Machine-learning estimates, not calculations

monoclinic NbAs2(20-1) on hexagonal MoP(10-10) was studied in surrogate r2SCAN+rVV10, where its work of separation equals 1.7 J/m². Within surrogate r2SCAN+rVV10, tetragonal Ga2AsP(001) [zincblende (100)] on orthorhombic LaScO3(100) is found to have a work of separation of 1 J/m². cubic PdCu3(110) on monoclinic BiVO4(010) was studied in surrogate r2SCAN+rVV10 (remark: this method failed a lab check: work of separation), where its work of separation equals 1.3 J/m². cubic KMnF3(111) on cubic Cu2O(111) was studied in surrogate r2SCAN+rVV10, where its work of separation equals 1.1 J/m². Within surrogate r2SCAN+rVV10, Fd-3m La2Hf2O7(110) on F-43m ScPtSb(110) is found to have a work of separation of 0.9 J/m². Within surrogate r2SCAN+rVV10, Cmcm YGe(111) on P63/mmc InGaO3(0001) (remark: this method failed a lab check: work of separation) is found to have a work of separation of 2.1 J/m². Within surrogate r2SCAN+rVV10, cubic CoSi(110) on orthorhombic Zn2SnO4(100) [spinel (110)] (remark: this method failed a lab check: work of separation) is found to have a work of separation of 2 J/m². Within surrogate r2SCAN+rVV10, orthorhombic Ru2Si(001) on orthorhombic AlInN2(010) [wurtzite (10-10)] (remark: this method failed a lab check: work of separation) is found to have a work of separation of 2.5 J/m². Within surrogate r2SCAN+rVV10, La(001) on Na2O(110) (antifluorite structure) (remark: this method failed a lab check: a work of adhesion's change between two substrates) is found to have a work of separation of 1.4 J/m². Within surrogate r2SCAN+rVV10, orthorhombic Zr3AlN(001) on cubic SrCl2(111) (remark: this method failed a lab check: work of separation) is found to have a work of separation of 0.5 J/m². Within surrogate r2SCAN+rVV10, F-43m InAs(100) on Ima2 Ba2In2O5(100) is found to have a work of separation of 2.8 J/m². P4/mmm TaRu(101) on P-62m Pd2Ge(11-21) was studied in surrogate r2SCAN+rVV10, where its work of separation equals 3.6 J/m². tetragonal Nb3B2(110) on cubic Sc3InN(110) was studied in surrogate r2SCAN+rVV10, where its work of separation equals 3.1 J/m². Within surrogate r2SCAN+rVV10, hexagonal MnBi(10-10) on cubic Ag(110) is found to have a work of separation of 1.4 J/m². Within surrogate r2SCAN+rVV10, cubic LuMg(111) on cubic Fe4N(111) is found to have a work of separation of 3.6 J/m². Within surrogate r2SCAN+rVV10, P4/mmm CoPt(001) on Fm-3m Cs2PbCl6(111) (remark: this method failed a lab check: work of separation) is found to have a work of separation of 2 J/m².